Learned estimates of DFT results for real and hypothetical materials (not first-principles results).

ML-r2SCAN+rVV10 predicts that Cr(N2H5)2(SO4)2 in P-1 has a modulus of elasticity in shear of 18.7 GPa.